# Predictions of a model fitted to DFT for real and hypothetical materials (not calculations)

## Ca2 N1 O3 P1 (Pnma), O-on-N antisite, at the allowed chemical potentials that minimize its formation energy
ML-r2SCAN with HSE06 band edges results
remark: further charges may be stable
defect formation energy at mid-gap: 0.59 eV

## Bi1 Cs1 O6 Ra1 Te1 (P4/nmm), Sn substitutional on Bi, at the allowed chemical potentials that minimize its formation energy
ML-r2SCAN with HSE06 band edges results
remark: further charges may be stable
defect formation energy at mid-gap: 1.24 eV

## Mg1 O4 Zn3 (Cm), interstitial F
an ML model of the study of a defect (r2SCAN, against HSE06's band edges) results
remark: further charges may be stable
defect formation energy for a midgap Fermi level, minimized over the allowed atomic chemical potentials: 2.52 eV

## Cd2GeSiP4 (I-4), Ge on Si's site, in the growth that favours it most
ML-r2SCAN with HSE06 band edges results
remark: further charges may be stable
defect formation energy at mid-gap: 0.01 eV

## Sr3SiO (P-1), O vacancy, in the growth that favours it most
ML-r2SCAN with HSE06 band edges results
remark: further charges may be stable
defect formation energy at mid-gap: 0.58 eV

## Be1 Mg1 Te2 (Pmn2₁), interstitial H, at the allowed chemical potentials that minimize its formation energy
ML-r2SCAN+rVV10 with HSE06 band edges results
remark: further charges may be stable
defect formation energy at mid-gap: 1.14 eV

## Li6CuCl8 (I4/mmm), interstitial H
an ML model of the study of a defect (r2SCAN, against HSE06's band edges) results
remark: further charges may be stable
defect formation energy for a midgap Fermi level, minimized over the allowed atomic chemical potentials: 1.15 eV

## Mg3SrO4 (C2/m), Li on Mg's site
an ML model of the study of a defect (r2SCAN, against HSE06's band edges, with one trapped carrier's self-interaction removed) results
remark: further charges may be stable
defect formation energy for a midgap Fermi level, minimized over the allowed atomic chemical potentials: -0.65 eV

## Ca1 P2 Rh2 (P3₂21), Se substitutional on P, at the allowed chemical potentials that minimize its formation energy
ML-r2SCAN with HSE06 band edges results
remark: further charges may be stable
defect formation energy at mid-gap: 1.72 eV

## Ba3 S5 Sn1 (I4/mcm), Sn interstitial, at the allowed chemical potentials that minimize its formation energy
ML-r2SCAN+rVV10 with HSE06 band edges results
remark: further charges may be stable
defect formation energy at mid-gap: 2.48 eV

## BiSbTe3 (R3m), Sn on Sb's site, in the growth that favours it most
ML-r2SCAN+rVV10 with HSE06 band edges results
remark: further charges may be stable
defect formation energy at mid-gap: -0.14 eV

## Lu2 O12 Rb3 V3 (P3̄m1), O interstitial, at the allowed chemical potentials that minimize its formation energy
ML-r2SCAN with HSE06 band edges results
remark: further charges may be stable
defect formation energy at mid-gap: 2.10 eV